Estimates for ideal, clean interfaces

compound & method & remark & interfacial work of separation [J m⁻²] \\
\hline
hexagonal GaN(10-10)/6H SiC(0001)A junction & ML-r²SCAN+rVV10 & - & 3.88 \\
cubic TbMg(110)/monoclinic BiSe₂(100) junction & ML-r²SCAN+rVV10 & this method failed a lab check: work of separation & 2.43 \\
Al(001) on CaTiO3(100) (orthorhombic perovskite structure) & ML-r²SCAN+rVV10 & this method failed a lab check: a work of adhesion's change between two substrates & 1.12 \\
V-terminated SrVO₃(001) covered by Nb(110) & ML-r²SCAN+rVV10 & this method has passed no lab check, and failed one on pairs that react & 3.48 \\
cubic TbAs(100)/orthorhombic Ba₂In₂O₅(100) junction & ML-r²SCAN+rVV10 & this method failed a lab check: work of separation & 2.24 \\
Pmmn RuB2(001) on I41/amd WB(001) & ML-r²SCAN+rVV10 & - & 3.56 \\
Im-3m Nb(100) on Imma Ca3GeO(110) & ML-r²SCAN+rVV10 & this method failed a lab check: work of separation & 1.74 \\
SrO(110) covered by CuAu(101) & ML-r²SCAN+rVV10 & this method failed a lab check: a work of adhesion's change between two substrates & 1.16 \\